Surrogate-model predictions

Compound	Method	Remark	Result
FePd(001) (P4/mmm) grown on CaI2(0001) (P-3m1)	estimated r2SCAN+rVV10	this method failed a lab check: work of separation	work per unit area to separate the interface into two free surfaces 0.4 J m-2
CaIr2P2(10-10) (P3221) grown on MnF2(110) (P42/mnm)	estimated r2SCAN+rVV10	-	work per unit area to separate the interface into two free surfaces 1.2 J m-2
Cd(0001)/In2O3(01−12) (corundum type) interface	estimated r2SCAN+rVV10	this method failed a lab check: a work of adhesion's change between two substrates	reversible work per unit area to separate the interface into two free surfaces 1 J m-2
ZrN(100) (Fm-3m) grown on Cs2ZrCl6(100) (Fm-3m)	estimated r2SCAN+rVV10	this method failed a lab check: work of separation	work per unit area to separate the interface into two free surfaces 0.3 J m-2
MnPd(101) (P4/mmm) grown on Pd2B(101) (Pnnm)	estimated r2SCAN+rVV10	-	work per unit area to separate the interface into two free surfaces 3 J m-2
Y5Ge3(0001) (P63/mcm) grown on Ti2O(10-10) (P-3m1)	estimated r2SCAN+rVV10	-	work per unit area to separate the interface into two free surfaces 3 J m-2
Zr3AlN(001) (Cmcm) grown on Y4C5(010) (Pbam)	estimated r2SCAN+rVV10	-	work per unit area to separate the interface into two free surfaces 3.1 J m-2
W(111) (Im-3m) grown on CdSe(0001)A (P63mc)	estimated r2SCAN+rVV10	this method failed a lab check: work of separation	work per unit area to separate the interface into two free surfaces 2.2 J m-2